Surrogate-model predictions

Q: What does ML-predicted r²SCAN+rVV10 give for the I4/m Hf5Te4(110)/P63/mcm Sc5Si3(10-10) interface?
A: The work of separation is 1.73 J/m².

Q: What does ML-predicted r²SCAN+rVV10 give for the Pm-3m YAg(100)/R-3m NaHoS2(10-14) interface (remark: this method failed a lab check: work of separation)?
A: The work of separation is 1.54 J/m².

Q: What does ML-predicted r²SCAN+rVV10 give for a Pb(111) coating on B-terminated Ta2B(001) (CuAl2 structure) (remark: this method has passed no lab check, and failed one on pairs that react)?
A: The work of separation is 1.76 J/m².

Q: What does ML-predicted r²SCAN+rVV10 give for the Fm-3m RbCl(100)/F-43m ScNiSb(110) interface?
A: The work of separation is 0.49 J/m².

Task: estimate the ML-predicted r²SCAN+rVV10 result for the Cmcm SrSn(010)/P63/mmc AgCoO2(0001) interface (remark: this method failed a lab check: work of separation).
Answer: work of separation 1.98 J/m²

Q: What does ML-predicted r²SCAN+rVV10 give for Cmcm NiB(010) on Fm-3m SrSe(100) (remark: this method failed a lab check: work of separation)?
A: The work of separation is 0.81 J/m².

Q: What does ML-predicted r²SCAN+rVV10 give for the Cmcm ScGe2(010)/Pm-3m PrHg(111) interface?
A: The work of separation is 2.34 J/m².

Q: What does ML-predicted r²SCAN+rVV10 give for Fm-3m VN(100) on R-3m LiCoO2(0001) (remark: this method failed a lab check: work of separation)?
A: The work of separation is 0.87 J/m².

Q: What does ML-predicted r²SCAN+rVV10 give for the Pm-3m SmRh(110)/P63mc AlN(11-20) interface (remark: this method failed a lab check: work of separation)?
A: The work of separation is 2.02 J/m².

Q: What does ML-predicted r²SCAN+rVV10 give for the R-3m BaSiF6(11-20)/R-3m RbLuSe2(10-14) interface?
A: The work of separation is 0.32 J/m².

Q: What does ML-predicted r²SCAN+rVV10 give for the P21/m ZrSe3(101)/P21/c SrNb2O6(010) interface?
A: The work of separation is 0.78 J/m².

Q: What does ML-predicted r²SCAN+rVV10 give for the Pmmm KAuO2(011)/Pnma SrY2O4(100) interface?
A: The work of separation is 0.71 J/m².